Surrogate-model predictions

Compound & Method & Remark & Work of separation per unit area [J m-2] \\
\hline
cubic Sc₃InN(100)/monoclinic Co₂Al₉(001) interface & surrogate r2SCAN+rVV10 & - & 2.99 \\
monoclinic Ni₃Sn₄(100)/cubic SrPd₂(100) interface & surrogate r2SCAN+rVV10 & - & 2.25 \\
tetragonal PbBrF(001)/orthorhombic Ca₂Ge(100) interface & surrogate r2SCAN+rVV10 & - & 0.43 \\
cubic ScAl₃(111)/cubic Li₂O(111) interface & surrogate r2SCAN+rVV10 & this method failed a lab check: work of separation & 0.74 \\
trigonal PtTe₂(0001)/orthorhombic Cu₂SnTe₃(010) interface & surrogate r2SCAN+rVV10 & - & 0.32 \\
monoclinic Pd₇Se₂(100)/orthorhombic Ag₃Sn(100) interface & surrogate r2SCAN+rVV10 & - & 2.23 \\
tetragonal CaHCl(001)/orthorhombic PdSe₂(001) interface & surrogate r2SCAN+rVV10 & - & 0.22 \\
Pm-3m LaPd3(111) on R-3m SnSb2Te4(0001) & surrogate r2SCAN+rVV10 & this method failed a lab check: work of separation & 1.32 \\